# Learned estimates of DFT results for possibly hypothetical materials (not first-principles results)

At the ML-r²SCAN level, SmPbKO4(110) (P4122) (remark: 4f levels left out) shows an ionization energy of 4.79 eV.

At the ML-r²SCAN level, Y4InN5(100) (I-4) shows an ionization energy of 3.39 eV.

According to ML-r2SCAN+rVV10, ZrNa2RbCsO4(121) (Ima2) has an ionization energy of 3.17 eV.

According to ML-r²SCAN, silver metavanadate(0001) (R-3) has an ionization energy of 5.26 eV.

At the ML-r2SCAN+rVV10 level, the (11-1) surface of MgMo3S4 (P1) shows an ionization energy of 5.01 eV.

At the ML-r2SCAN+rVV10 level, TaSe2I6(01-1) (P-1) shows an ionization energy of 6.01 eV.

At the ML-r²SCAN level, Ca2AlC3O9F(100) (P21/m) shows an ionization energy of 6.95 eV.

At the ML-GGA-PBEsol level, Be2Zn2K2Si3O11(110) (Imma) shows an ionization energy of 5.26 eV.

At the ML-r²SCAN level, Cd2MgS3(100) (Cmc21) shows an ionization energy of 6.70 eV.

At the ML-r²SCAN level, TaSr3O5(10-10) (P63/m) shows an ionization energy of 2.58 eV.

At the ML-r²SCAN level, Fe2GeO5(001) (I41/amd) shows an ionization energy of 6.51 eV.

According to ML-r2SCAN+rVV10, the (100) surface of SbF3 (P4/nmm) has an ionization energy of 7.46 eV.

According to ML-r²SCAN, the (110) surface of Y2NiSiO6 (Pna21) has an ionization energy of 4.93 eV.

At the ML-r²SCAN level, MnSbS3(010) (P21/c) shows an ionization energy of 5.45 eV.

According to ML-r²SCAN, the (110) surface of Cs2O3 (Cmc21) has an ionization energy of 2.40 eV.

According to ML-r2SCAN+rVV10, the (20-1) surface of Na2GeCl4 (C2/m) has an ionization energy of 6.20 eV.